Approximate values from a learned model (not first-principles results).

LaMg2Cd3Co6 in No. 71 / ML-r²SCAN / interband ε2 (2 eV) 19.5